Properties predicted by machine learning for possibly hypothetical materials (not simulated directly).

formula & symmetry & system & method & remark & result \\
\hline
ZrO2 (zirconium dioxide) & Pbca, No. 61 & point defect Al_Zr, under the most favorable growth conditions for the defect & ML-r²SCAN with HSE06 band edges & further charges may be stable & energy of defect formation with the Fermi level at the gap centre 1.36 eV \\
PbNa2GeBr6 (10-14) surface & R3, No. 146 & - & ML-r²SCAN+rVV10 & - & specific surface energy 0.23 J/m2 \\